Formula & Symmetry & System & Method & Work function Φ [eV] \\
\hline
Sc2CoIr & Fm-3m & (211) surface & ML-r2SCAN & 3.48 \\